Properties predicted by machine learning for possibly hypothetical materials (not first-principles results).

According to ML-HSE, AgAlCr4S8 (F-43m, cubic) has a high-frequency relative permittivity of 7.59.
At the ML-r2SCAN and HSE06 level, Ta2Si4O13 (P321, trigonal) shows a high-frequency relative permittivity of 2.87.
At the ML-r2SCAN+U and PBEsol+U level, Co2HfSnO6 (Pba2) shows a high-frequency relative permittivity of 4.95.
At the ML-HSE06, on the structure from r2SCAN+D4 level, Sn8PoTe7 (Pbcn, orthorhombic) shows an ion-clamped dielectric constant from the HSE06 hybrid functional of 28.5.
At the ML-HSE level, Gd4Hg5Bi6O20 (C2/m, monoclinic) shows a high-frequency relative permittivity of 4.98.
At the ML-r²SCAN level, Hg6SeS8O5 (P1, triclinic) shows an ion-clamped dielectric constant (r²SCAN) of 5.65.
According to ML-r2SCAN0, NaHoF4 (P4/nbm, tetragonal) has a high-frequency relative permittivity of 2.11.
At the ML-r²SCAN level, KZnAsTe3 (P21/m, monoclinic) shows an ion-clamped dielectric constant (r²SCAN) of 10.7.
According to ML-r2SCAN and HSE06, EuVO4 (I41/amd) has a high-frequency relative permittivity of 3.96.
At the ML-HSE level, BiB5Se9 (P21/c, monoclinic) shows a high-frequency relative permittivity of 6.70.
At the ML-r²SCAN level, Ag2WO(SeO3)2ClF (P21, monoclinic) shows a high-frequency relative permittivity of 3.82.
According to ML-r²SCAN, Zn4TiGe2SiN8 (P1, triclinic) has a high-frequency relative permittivity of 5.82.
At the ML-r2SCAN+U and HSE06 level, CeYMn2As2O6 (P-1, triclinic) shows a high-frequency relative permittivity of 5.03.
According to ML-r²SCAN, Sr3Ca8Sn4Hg3O22 (P-1) has an ion-clamped dielectric constant (r²SCAN) of 4.10.
According to ML-r²SCAN, SrCaTiGeO6 (R3) has a high-frequency relative permittivity of 4.69.
At the ML-r2SCAN+rVV10 and HSE06 level, Zn4Se3Cl2 (I-4m2) shows a high-frequency relative permittivity of 4.67.
According to ML-HSE, Ba3SrCa2Si4O14 (Cm, monoclinic) has a high-frequency relative permittivity of 2.87.
At the ML-HSE level, CsDySe2 (P3) shows a high-frequency relative permittivity of 4.91.
According to ML-HSE, Ca3Te2S (P-3m1, trigonal) has a high-frequency relative permittivity of 5.42.
At the ML-r²SCAN level, Ba2CrN3 (P-1, triclinic) shows an ion-clamped dielectric constant (r²SCAN) of 6.95.
At the ML-r²SCAN level, Ge2TeSe2 (P21/c, monoclinic) shows an ion-clamped dielectric constant (r²SCAN) of 8.2.
At the ML-r²SCAN level, KBS2O8 (P4/ncc, tetragonal) shows a high-frequency relative permittivity of 2.33.
At the ML-r2SCAN and r2SCAN+rVV10 level, NaLiMgSiS4 (Pc, monoclinic) shows a high-frequency relative permittivity of 3.74.
According to ML-HSE, AgFe(SeO3)2 (R-3) has a high-frequency relative permittivity of 4.07.
At the ML-r2SCAN and HSE06 level, Ba2CaCu2MgO6 (P4/mmm) shows a high-frequency relative permittivity of 4.33.
According to ML-HSE, Bi2Ni2S5 (C2/m, monoclinic) has a high-frequency relative permittivity of 11.9.
At the ML-HSE06, on the structure from r2SCAN+rVV10 level, HfHgS3 (P21/c) shows an ion-clamped dielectric constant from the HSE06 hybrid functional of 7.63.
According to ML-r²SCAN, YHfF7 (P21) has a high-frequency relative permittivity of 2.17.
At the ML-r²SCAN level, Ag2TlF5 (Cmcm, orthorhombic) shows a high-frequency relative permittivity of 3.20.
According to ML-r²SCAN, BaPa2S6 (Amm2, orthorhombic) has a high-frequency relative permittivity of 9.1.
At the ML-r2SCAN and r2SCAN+rVV10 level, Fr8Na3LiCeGd3Cl24 (Fm-3m, cubic) shows a high-frequency relative permittivity of 2.79.
According to ML-r2SCAN+U and HSE06, MgSeO3 (Pnma) has a high-frequency relative permittivity of 3.43.